Estimated by a model fitted to DFT

Compound; Method; Remark; Ideal work of separation [J/m2]
Ti(0001) grown on CaPtO3(110); ML-predicted r2SCAN+rVV10; this method failed a lab check: work of separation; 8.08